Estimated by a model fitted to DFT

- α-Al2O3 in R-3c, rhombohedral, Ge_{Al}-Li_{Al} pair: ML-estimated HSE (remark: shallow levels aren't counted) transition level above valence band (+2/+1) 0.39 eV
- wurtzite ZnO in P6_3mc, hexagonal, C_{Zn}-Ni_{i} pair: ML-HSE binding energy (positive if they attract) (Fermi level at the conduction band's bottom) 1.68 eV
- ZrSiO4 in I41/amd, vacancy of Zr next to a vacancy of Zr: ML-estimated HSE (remark: shallow levels aren't counted) transition level below conduction band (-6/-8) 3.6 eV
- zinc-blende GaAs in F-43m, Ag on Ga's site next to interstitial Li: ML-predicted HSE (remark: shallow levels aren't counted) transition level above valence band (0/-1) 0.23 eV
- monoclinic HfO2, Ba_{Hf}-V_{Hf} pair: ML-HSE binding energy (positive if they attract) (Ba_Hf(-2) + v_Hf(-2) → Ba_Hf–v_Hf(-4)) 1.51 eV
- CdTe in F-43m, cubic, boron–vacancy pair moving on the cadmium sublattice, zinc-blende, triply negative: estimated HSE migration barrier 1.77 eV
- beta-Ga2O3 in C2/m, monoclinic, Cd_{Ga}-Sb_{Ga} pair: ML-predicted HSE binding energy (positive if they attract) (Cd_Ga(0) + Sb_Ga(+2) → Cd_Ga–Sb_Ga(+2)) 0.26 eV
- baddeleyite (ZrO2), Ba_{Zr}-Co_{i} pair: ML-estimated HSE (remark: shallow levels aren't counted) transition level above valence band (-2/-3) 5.11 eV
- fluorite CeO₂, defect pair of Ge substituting for Ce and the O vacancy: ML-estimated HSE (remark: shallow levels aren't counted) transition level above valence band (0/-1) 3.17 eV
- cubic GaP, cadmium atom occupying a gallium lattice site neighboring a vanadium interstitial: ML-predicted HSE binding energy (positive if they attract) (Cd_Ga(-1) + vanadium_i(+2) → Cd_Ga–vanadium_i(+1)) 0.97 eV
- 4H-SiC, C_{Si}-Ti_{Si} pair: surrogate HSE binding energy (positive if they attract) (C_Si(0) + Ti_Si(0) → C_Si–Ti_Si(0)) 0.07 eV
- MgO in Fm-3m, cubic, Nb_{Mg}-Ti_{Mg} pair: surrogate HSE (remark: shallow levels aren't counted) transition level above valence band (+3/+2) 3.31 eV
- cubic diamond (C), Co_{i}-Cu_{i} pair: estimated HSE binding energy (positive if they attract) (Co_i(+1) + Cu_i(+1) → Co_i–Cu_i(+2)) -0.77 eV
- wurtzite AlN in P63mc, Cl on N's site next to Ta on Al's site: ML-predicted HSE binding energy (positive if they attract) (Cl_N(+2) + Ta_Al(+1) → Cl_N–Ta_Al(+3)) -0.88 eV
- cubic Sc2O3 in Ia-3, cubic, P_{Sc}-Y_{Sc} pair: ML-HSE binding energy (positive if they attract) (P_Sc(+2) + Y_Sc(0) → P_Sc–Y_Sc(+2)) 0.37 eV
- alpha-GaN, Ge_{Ga}-Na_{Ga} pair: ML-predicted HSE binding energy (positive if they attract) (between neutral defects) 3.3 eV